Predictions of a model fitted to DFT for possibly hypothetical materials (not simulated directly).

formula; theory; remark; result
ZnₓCd₁₋ₓSe (x = 0.4375)/ZnₓMg₁₋ₓSe (x = 0.1875) interface on In₀.₆₈₇₅Al₀.₃₁₂₅P(110); ML-HSE06 + SOC; this method failed a lab check; valence-band edge of Zn₀.₄₃₇₅Cd₀.₅₆₂₅Se above that of Zn₀.₁₈₇₅Mg₀.₈₁₂₅Se 0.74 eV
ZnₓMg₁₋ₓS (x = 0.125)/InₓGa₁₋ₓP (x = 0.25) interface on Cd₀.₃₁₂₅Mg₀.₆₈₇₅S(001); ML-HSE06 + SOC; this method failed a lab check; valence-band edge of Zn₀.₁₂₅Mg₀.₈₇₅S above that of In₀.₂₅Ga₀.₇₅P -1.91 eV
Si₁₋ₓGeₓ (x = 0.09375)/AlAs₁₋ₓPₓ (x = 0.9375) interface on AlAs₀.₄₃₇₅P₀.₅₆₂₅(001); ML-HSE06 + SOC; this method failed a lab check; valence-band edge of Si₀.₉₀₆₂₅Ge₀.₀₉₃₇₅ above that of AlAs₀.₀₆₂₅P₀.₉₃₇₅ 0.81 eV
MgS₁₋ₓSeₓ (x = 0.8125)/GaP interface on GaP₀.₃₁₂₅Sb₀.₆₈₇₅(001); ML-HSE06 + SOC; this method failed a lab check; valence-band edge of MgS₀.₁₈₇₅Se₀.₈₁₂₅ above that of GaP -1.70 eV
In₀.₅₆₂₅Ga₀.₄₃₇₅As₀.₁₂₅P₀.₈₇₅/InₓAl₁₋ₓAs (x = 0.625) interface on InP(001); ML-HSE06 + SOC; this method failed a lab check; valence-band edge of In₀.₅₆₂₅Ga₀.₄₃₇₅As₀.₁₂₅P₀.₈₇₅ above that of In₀.₆₂₅Al₀.₃₇₅As -0.07 eV
Si₁₋ₓGeₓ (x = 0.65625)/Si interface on GaAs(110); ML-HSE06 + SOC; this method failed a lab check; valence-band edge of Si₀.₃₄₃₇₅Ge₀.₆₅₆₂₅ above that of Si 0.37 eV
Si/Ge₁₋ₓSnₓ (x = 0.0625) interface on Si(001); ML-HSE06 + SOC; this method failed a lab check; valence-band edge of Si above that of Ge₀.₉₃₇₅Sn₀.₀₆₂₅ -1.20 eV
ZnₓCd₁₋ₓS (x = 0.5)/Si₁₋ₓGeₓ (x = 0.5) interface on Zn₀.₅₆₂₅Cd₀.₄₃₇₅S(001); ML-HSE06 + SOC; this method failed a lab check; valence-band edge of Zn₀.₅Cd₀.₅S above that of Si₀.₅Ge₀.₅ -1.67 eV
AlP₁₋ₓSbₓ (x = 0.875)/In₀.₅Ga₀.₅As₀.₈₁₂₅P₀.₀₆₂₅Sb₀.₁₂₅ interface on In₀.₃₇₅Al₀.₆₂₅As(001); ML-HSE06 + SOC; this method failed a lab check; valence-band edge of AlP₀.₁₂₅Sb₀.₈₇₅ above that of In₀.₅Ga₀.₅As₀.₈₁₂₅P₀.₀₆₂₅Sb₀.₁₂₅ 0.19 eV
GaAs₁₋ₓSbₓ (x = 0.1875)/In₀.₅Al₀.₃₁₂₅Ga₀.₁₈₇₅P interface on GaP(001); ML-HSE06 + SOC; this method failed a lab check; valence-band edge of GaAs₀.₈₁₂₅Sb₀.₁₈₇₅ above that of In₀.₅Al₀.₃₁₂₅Ga₀.₁₈₇₅P 1.02 eV
InₓGa₁₋ₓAs (x = 0.6875)/In₀.₆₈₇₅Al₀.₃₁₂₅As₀.₈₇₅Sb₀.₁₂₅ interface on In₀.₈₁₂₅Al₀.₁₈₇₅As(001); ML-HSE06 + SOC; this method failed a lab check; valence-band edge of In₀.₆₈₇₅Ga₀.₃₁₂₅As above that of In₀.₆₈₇₅Al₀.₃₁₂₅As₀.₈₇₅Sb₀.₁₂₅ 0.03 eV
ZnS₀.₃₁₂₅Se₀.₁₈₇₅Te₀.₅/Ge₁₋ₓSnₓ (x = 0.125) interface on GaAs(001); ML-HSE06 + SOC; this method failed a lab check; valence-band edge of ZnS₀.₃₁₂₅Se₀.₁₈₇₅Te₀.₅ above that of Ge₀.₈₇₅Sn₀.₁₂₅ -1.17 eV
InAs₁₋ₓSbₓ (x = 0.1875)/AlₓGa₁₋ₓSb (x = 0.4375) interface on GaSb(001); ML-HSE06 + SOC; this method failed a lab check; valence-band edge of InAs₀.₈₁₂₅Sb₀.₁₈₇₅ above that of Al₀.₄₃₇₅Ga₀.₅₆₂₅Sb -0.20 eV
Si₁₋ₓGeₓ (x = 0.4375)/GaAs₀.₀₆₂₅P₀.₈₁₂₅Sb₀.₁₂₅ interface on Si₀.₂₅Ge₀.₇₅(001); ML-HSE06 + SOC; this method failed a lab check; valence-band edge of Si₀.₅₆₂₅Ge₀.₄₃₇₅ above that of GaAs₀.₀₆₂₅P₀.₈₁₂₅Sb₀.₁₂₅ 0.19 eV
MgS/In₀.₁₈₇₅Ga₀.₈₁₂₅As₀.₅P₀.₅ interface on GaAs(001); ML-HSE06 + SOC; this method failed a lab check; valence-band edge of MgS above that of In₀.₁₈₇₅Ga₀.₈₁₂₅As₀.₅P₀.₅ -2.27 eV
AlAs/In₀.₂₅Al₀.₇₅As₀.₃₁₂₅P₀.₆₈₇₅ interface on In₀.₃₇₅Ga₀.₆₂₅P(001); ML-HSE06 + SOC; this method failed a lab check; valence-band edge of AlAs above that of In₀.₂₅Al₀.₇₅As₀.₃₁₂₅P₀.₆₈₇₅ 0.19 eV
ZnSe/MgSe interface on GaAs(001); ML-HSE06 + SOC; this method failed a lab check; valence-band edge of ZnSe above that of MgSe 0.78 eV
AlAs₁₋ₓPₓ (x = 0.25)/In₀.₃₁₂₅Al₀.₀₆₂₅Ga₀.₆₂₅As interface on AlAs₀.₈₁₂₅Sb₀.₁₈₇₅(001); ML-HSE06 + SOC; this method failed a lab check; valence-band edge of AlAs₀.₇₅P₀.₂₅ above that of In₀.₃₁₂₅Al₀.₀₆₂₅Ga₀.₆₂₅As -0.56 eV
GaP₁₋ₓSbₓ (x = 0.5)/ZnS₁₋ₓSeₓ (x = 0.75) interface on GaAs(001); ML-HSE06 + SOC; this method failed a lab check; valence-band edge of GaP₀.₅Sb₀.₅ above that of ZnS₀.₂₅Se₀.₇₅ 1.40 eV
InP₁₋ₓSbₓ (x = 0.4375)/InₓAl₁₋ₓSb (x = 0.0625) interface on GaAs(001); ML-HSE06 + SOC; this method failed a lab check; valence-band edge of InP₀.₅₆₂₅Sb₀.₄₃₇₅ above that of In₀.₀₆₂₅Al₀.₉₃₇₅Sb -0.08 eV
Zn₀.₈₇₅Cd₀.₁₂₅S₀.₆₂₅Te₀.₃₇₅/GaAs₁₋ₓPₓ (x = 0.75) interface on GaAs(001); ML-HSE06 + SOC; this method failed a lab check; valence-band edge of Zn₀.₈₇₅Cd₀.₁₂₅S₀.₆₂₅Te₀.₃₇₅ above that of GaAs₀.₂₅P₀.₇₅ -0.21 eV
GaAs/HgₓZn₁₋ₓSe (x = 0.125) interface on GaAs(001); ML-HSE06 + SOC; this method failed a lab check; valence-band edge of GaAs above that of Hg₀.₁₂₅Zn₀.₈₇₅Se 0.69 eV
AlₓGa₁₋ₓN (x = 0.0625)/In₀.₂₅Al₀.₃₁₂₅Ga₀.₄₃₇₅N interface on Al₀.₇₅Ga₀.₂₅N(0001); ML-HSE06 + SOC; this method failed a lab check; valence-band edge of Al₀.₀₆₂₅Ga₀.₉₃₇₅N above that of In₀.₂₅Al₀.₃₁₂₅Ga₀.₄₃₇₅N -0.13 eV
InₓAl₁₋ₓP (x = 0.0625)/InₓAl₁₋ₓAs (x = 0.0625) interface on InP(001); ML-HSE06 + SOC; this method failed a lab check; valence-band edge of In₀.₀₆₂₅Al₀.₉₃₇₅P above that of In₀.₀₆₂₅Al₀.₉₃₇₅As -0.22 eV
GaAs₁₋ₓPₓ (x = 0.8125)/InAs interface on In₀.₇₅Ga₀.₂₅As(001); ML-HSE06 + SOC; this method failed a lab check; valence-band edge of GaAs₀.₁₈₇₅P₀.₈₁₂₅ above that of InAs 0.01 eV
Sn/Si₁₋ₓGeₓ (x = 0.375) interface on Si₀.₉₅Ge₀.₀₅(110); ML-HSE06 + SOC; this method failed a lab check; valence-band edge of Sn above that of Si₀.₆₂₅Ge₀.₃₇₅ 0.84 eV
Al₀.₃₁₂₅Ga₀.₆₈₇₅P₀.₇₅Sb₀.₂₅/AlAs₁₋ₓPₓ (x = 0.5) interface on GaAs(001); ML-HSE06 + SOC; this method failed a lab check; valence-band edge of Al₀.₃₁₂₅Ga₀.₆₈₇₅P₀.₇₅Sb₀.₂₅ above that of AlAs₀.₅P₀.₅ 0.68 eV
GaAs/In₀.₆₈₇₅Ga₀.₃₁₂₅As₀.₆₈₇₅P₀.₃₁₂₅ interface on In₀.₈₁₂₅Ga₀.₁₈₇₅P(110); ML-HSE06 + SOC; this method failed a lab check; valence-band edge of GaAs above that of In₀.₆₈₇₅Ga₀.₃₁₂₅As₀.₆₈₇₅P₀.₃₁₂₅ 0.08 eV
In₀.₅Al₀.₅As₀.₉₃₇₅Sb₀.₀₆₂₅/In₀.₂₅Al₀.₂₅Ga₀.₅As₀.₆₈₇₅Sb₀.₃₁₂₅ interface on InAs₀.₆₂₅P₀.₃₇₅(001); ML-HSE06 + SOC; this method failed a lab check; valence-band edge of In₀.₅Al₀.₅As₀.₉₃₇₅Sb₀.₀₆₂₅ above that of In₀.₂₅Al₀.₂₅Ga₀.₅As₀.₆₈₇₅Sb₀.₃₁₂₅ -0.35 eV
GaAs0.75P0.25/ZnSe0.6875Te0.3125 on In0.25Al0.75As(110); ML-HSE06 + SOC; this method failed a lab check; valence-band edge of GaAs₀.₇₅P₀.₂₅ above that of ZnSe₀.₆₈₇₅Te₀.₃₁₂₅ 0.50 eV
In0.25Al0.5625Ga0.1875As/InP on Si0.5Ge0.5(001); ML-HSE06 + SOC; this method failed a lab check; valence-band edge of In₀.₂₅Al₀.₅₆₂₅Ga₀.₁₈₇₅As above that of InP 0.11 eV
ZnSe₁₋ₓTeₓ (x = 0.0625)/Si₁₋ₓGeₓ (x = 0.1875) interface on Zn₀.₂₅Mg₀.₇₅S(001); ML-HSE06 + SOC; this method failed a lab check; valence-band edge of ZnSe₀.₉₃₇₅Te₀.₀₆₂₅ above that of Si₀.₈₁₂₅Ge₀.₁₈₇₅ -0.69 eV